Calculated results with some random noise added

approximate HSE06 predicts that Al on Si's site next to Al on Si's site in Si-I has a binding energy (positive if they attract) (Al_Si(-1) + Al_Si(-1) + h⁺ → Al_Si–Al_Si(-1)) of 0.06 eV.